compound & symmetry & system & method & remark & result \\
\hline
Li₂HPO₃·5H₂O & No. 31 & - & ML-r2SCAN and r2SCAN+rVV10 & - & static dielectric constant ε0 4.7 \\
β-Al₀.₇₅In₀.₂₅GaO₃/β-(In₀.₂₅Ga₀.₇₅)₂O₃ heterojunction, coherently strained to (010)-oriented β-AlGaO₃ & - & - & an ML model of a dielectric-dependent hybrid+SOC & this method failed a lab check & valence band offset (β-Al₀.₇₅In₀.₂₅GaO₃ relative to β-In₀.₅Ga₁.₅O₃) 0.0 eV \\
CsPu₂GeHNO₁₁ & No. 143 & (21̄1̄1)-oriented surface & ML-r2SCAN+U+rVV10 & - & VBM depth below vacuum 6.5 eV \\
SrCuSeF & P4/nmm & O on F's site, in the growth that favours it most & ML-r2SCAN with HSE06 band edges & further charges may be stable & defect formation energy at mid-gap -0.3 eV \\
Ru & No. 194 & single hafnium impurity atom & ML-DFT (r2SCAN) & - & dissolution energy from the elemental solute -0.5 eV \\
Ag₂Cu₂NpSe₄ & No. 12 & - & ML-DFT (r2SCAN) & - & ΔEf -0.6 eV atom⁻¹ \\
Mo in Al at 800 K & - & - & ML-DFT (r2SCAN) & - & Gibbs free energy of grain boundary segregation -0.3 eV \\
Ta8Au & I4/mmm & - & ML-PBEsol+SOC & - & electron-phonon resistivity at 300 K 30 uOhm cm \\
Hf₁₀Zr₈N₁₃ & No. 225 & - & ML-DFT (r2SCAN) & - & B0 229 GPa \\
YPd₄CuAl₂ & No. 166 & - & ML-DFT (r2SCAN) & - & B0 126 GPa \\
NiS & No. 84 & diffusion of interstitial nickel, ion charge: 2, path: the easiest & ML-HSE06 on a learned potential's paths & - & diffusion energy barrier 0.5 eV \\
C₂₆H₂₄Cl₂YN₈O₁₀S₂ & No. 2 & - & ML-r2SCAN+rVV10 & - & ΔEf -0.3 eV atom⁻¹ \\
Sc₄CoPt₃ & No. 139 & - & ML-DFT (r2SCAN) & - & ΔEf -1.1 eV atom⁻¹ \\
Cu(111)/zircon-structured YPO₄(100) interface & - & - & ML-r2SCAN+rVV10 & this method failed a lab check & work of interfacial separation per unit area 0.7 J m-2 \\
LaPt3Sb & I4mm & - & ML-hybrid DFT (HSE06) & - & estimated VBM–CBM gap 0.0 eV \\
Pd₄Au₃Ge & No. 139 & - & ML-DFT (r2SCAN) & - & shear modulus 32 GPa \\
Zn₃MnTe₄ & No. 121 & - & ML-DFT (r2SCAN) & - & conduction-band effective mass 0.7 mₑ \\
Cs₄CdI₆ & No. 128 & - & ML-r2SCAN and r2SCAN+rVV10 & - & static dielectric constant ε0 6.5 \\
crystalline Ti₃Ag gate electrode on a-HfO₂ & - & - & ML-DFT (r2SCAN) & a learned potential made the glass; this method failed a lab check & effective work function of the metal on the dielectric 3.6 eV \\
rutile-type RuO₂(101)/trigonal ZrS₂(0001) stack & - & - & ML-r2SCAN+rVV10 with HSE06 band edges & this method failed a lab check & φBn 0.3 eV \\
Sc2O3 & Ia-3 & interstitial Cl & an ML model of the study of a defect (r2SCAN, against HSE06's band edges) & further charges may be stable & defect formation energy at mid-gap under the most favorable growth conditions 4.3 eV \\
β-Al1.5Ga0.5O3/β-Al0.75In0.25GaO3 on β-Al0.75In0.25GaO3(010) & - & - & an ML model of a dielectric-dependent hybrid+SOC & this method failed a lab check & valence band offset (β-Al₁.₅Ga₀.₅O₃ relative to β-Al₀.₇₅In₀.₂₅GaO₃) -0.2 eV \\
ScVO₄ & No. 30 & (110)-oriented surface & ML-DFT (r2SCAN) & - & surface formation energy 0.9 J m-2 \\
CaAg2WSe2O11 & P2/c & Ca migration by the vacancy mechanism, charge: 2, path: the easiest & ML-r2SCAN on a learned potential's paths & - & diffusion energy barrier 1.5 eV \\